# Surrogate-model predictions for materials that may not exist (not calculations)

With ML-r²SCAN, we obtain for AuPtAg₅In₅La₁₂ (#127) a 44 component of the elastic stiffness tensor in Voigt notation of 21 GPa. Calculations on Pd₂In₆NbTa₃ (#123) with ML-r²SCAN yield a 44 component of the elastic stiffness tensor in Voigt notation of 73 GPa. Calculations on CaPd2Cd2 (I4/mmm) with ML-r²SCAN yield a 44 component of the elastic stiffness tensor in Voigt notation of 21 GPa. With ML-r²SCAN, we obtain for La₂Bi₃Mg (#123) a 44 component of the elastic stiffness tensor in Voigt notation of 16 GPa.